At the ML-r2SCAN+rVV10 shifted to the HSE06 gap level, K3AuBr2 (I4/mmm) shows a lowest photon energy with direct absorption coefficient α_dir ≥ 1 μm⁻¹ of 3.69 eV.
At the ML-r²SCAN level, cubic MgHfCr₂ (Fm-3m) shows a cell volume per atom of 17.4 Å3/atom.
At the ML-r²SCAN level, tetragonal La₄Mn₃Ga₂₁Fe₂₄ (P4mm) shows an elastic constant C66 of 70.0 GPa.
According to ML-r2SCAN+U, trigonal K₃MgV₂F₉ (P-3m1) (at 300 K) has a four-phonon scattering as a percentage of all scattering of heat-carrying phonons of 23.0.
According to ML-r²SCAN, hexagonal InZrAsP (P6₃mc) has an atomization energy per atom with SOC of 4.32 eV per atom.
According to ML-r2SCAN+rVV10, tetragonal LiTlPo (P4/nmm) has a me*[001] of 0.43 mₑ.
According to ML-r²SCAN, tetragonal AlZr₂SiTe₂ (P-4m2) has an elastic constant C11 of 176 GPa.
According to ML-r²SCAN, hexagonal WRh₇ (P-6m2) has a vibrational Helmholtz energy A_vib at 100 K of 28.6 meV atom⁻¹.
According to ML-r²SCAN, trigonal CaZnBe₂(BiO₃)₂F₂ (P-3) has an intensity of the strongest infrared line of 3304 km/mol.
According to ML-r2SCANh, of the electrons alone, at long wavelengths, PbMg2O4 (Imma) has a refractive index of 1.92.
At the ML-r2SCAN+rVV10 shifted to the HSE06 gap level, monoclinic Ca₇B₃SBr₃Cl₁₈ (C2) shows a long-wavelength refractive index of 1.70.
According to ML-r2SCAN+rVV10 shifted to the HSE06 gap, cubic Cs₂PCl₇ (Fm-3m) has a long-wavelength refractive index of 1.88.
At the ML-r²SCAN level, tetragonal La₂BaZn₃Al₄ (P4/mmm) shows an absorption cross section per unit volume of a small sphere in water from 700 to 1350 nm of 4.84 μm²/μm³.
At the ML-r²SCAN level, trigonal Mg₂Cu₁₂SbAs (P321) shows a Fermi-level density of states of 0.257 per eV per atom.
According to ML-r2SCAN with spin–orbit coupling, RbCuCeBr6 (P-31c) has a valence-band spin-splitting energy of 0.00 meV.
At the ML-r²SCAN level, monoclinic Ga₃Cu₃Al₈ (C2/m) shows a mean ε2 over 800–2500 nm (interband only, no Drude term) of 92.6.
At the ML-r²SCAN level, trigonal La₂Pd₃PtIn₂ (P3m1) shows a cohesive energy of 4.73 eV per atom.
According to ML-r²SCAN, cubic YZn₆ (Pm-3m) has an absorption cross section per unit volume of a small sphere in water from 700 to 1350 nm of 4.48 μm²/μm³.
According to ML-r2SCAN+rVV10, Si2SnTe3Se3 (I212121) has a predicted Eg^dir (with SOC) of 1.10 eV.
According to ML-r²SCAN, YAgZn11 (C2/m) has a reflectivity at 450 nm of 66.3 %.
According to ML-r2SCAN+U, monoclinic NbV₃O₈ (C2) has a net spin moment of 0.333 μB/atom.
According to ML-r²SCAN, La3Fe3Ni9Pt (Pm) has a bare intraband plasma frequency ħω_p of 2.44 eV.
According to ML-r²SCAN, FrLa(SeO4)2 (P-3) has a predicted direct band gap of 5.03 eV.
According to ML-r²SCAN, orthorhombic NbPd₆La₅ (Cmmm) has a ħω of the lowest plasmon of 10.7 eV.
At the ML-r²SCAN level, the (01-12) surface of rhombohedral LiSbSe₂ (R-3m) shows an occupied surface-state level above the bulk VBM of 0.132 eV.
At the ML-r²SCAN level, tetragonal GeFePt₆ (P4/mmm) (remark: probably metallic, and in good metals electrons carry most of the heat) shows a κ_min of 0.775 W/mK.
According to ML-r²SCAN, tetragonal Mn₂FeAlN (P4/mmm) has an ε2^inter(0.75 eV) of 31.3.
According to ML-r²SCAN, hexagonal YbEuAg₂Sn₂ (P-6m2) has a mean ε2 over 800–2500 nm (interband only, no Drude term) of 20.4.
At the ML-r²SCAN level, rhombohedral CaIn₂N₂ (R-3m) shows an elastic constant C12 of 65 GPa.
At the ML-r2SCAN+rVV10 with HSE06 band edges level, Lu₂O₃(110) contacted by TaN(10-10) (P-62m) (remark: this method failed a lab check) shows a hole Schottky barrier of 4.26 eV.
At the ML-r²SCAN level, SrPd4Si2 (Cmmm) shows a reflectivity at 633 nm of 58.0 %.
At the ML-r2SCAN+rVV10 level, YCeO2I2 (P4mm) shows a DOS effective mass m*_DOS (holes) of 21.7 mₑ.